Machine-learning estimates, not calculations

According to ML-estimated r2SCAN+rVV10, NiSi(111)/Cs₂TeCl₆(110) (remark: this method failed a lab check: work of separation) has an ideal work of separation of 0.75 J/m2.

At the ML-estimated r2SCAN+rVV10 level, the interface between K(110) and MoB₂(01−12) (rhombohedral MoB₂ type) (remark: this method has passed no lab check, and failed one on pairs that react) shows an ideal work of separation of 1.34 J/m2.

At the ML-estimated r2SCAN+rVV10 level, SrSn(111)/SnS₂(0001) (remark: this method failed a lab check: work of separation) shows an ideal work of separation of 1.03 J/m2.

According to ML-estimated r2SCAN+rVV10, Fm-3m TaN(100) on R-3c AlF3(01-12) (remark: this method failed a lab check: work of separation) has an ideal work of separation of 0.71 J/m2.

At the ML-estimated r2SCAN+rVV10 level, LaCuO₂(01-12)/GaAs(110) shows an ideal work of separation of 0.66 J/m2.

At the ML-estimated r2SCAN+rVV10 level, SnS(100)/cubic CdS(110) shows an ideal work of separation of 0.31 J/m2.

At the ML-estimated r2SCAN+rVV10 level, the interface between Co(0001) and SrMoO₄(001) (scheelite type) (remark: this method failed a lab check: a work of adhesion's change between two substrates) shows an ideal work of separation of 0.97 J/m2.

According to ML-estimated r2SCAN+rVV10, Cu(111)/MgBr₂(0001) (remark: this method failed a lab check: work of separation) has an ideal work of separation of 0.27 J/m2.

According to ML-estimated r2SCAN+rVV10, P42/mnm Ti2N(110) on Pnnm Pd2B(010) has an ideal work of separation of 4.36 J/m2.

According to ML-estimated r2SCAN+rVV10, HfH₂(101)/SrMoO₄(112) (remark: this method failed a lab check: work of separation) has an ideal work of separation of 1.13 J/m2.

According to ML-estimated r2SCAN+rVV10, Fe₃Si(100)/Cu₃Sn(001) has an ideal work of separation of 3.22 J/m2.

According to ML-estimated r2SCAN+rVV10, Cu(111)/ScPd₃(100) has an ideal work of separation of 3.4 J/m2.